A fitted model's guesses for materials that may not exist:

monoclinic Mn4NbRu (C2/m) by ML-r2SCAN -> spin polarization at EF 7 %
tetragonal Y2NiPt3Ga4 (P-4m2) by ML-r2SCAN -> K 136 GPa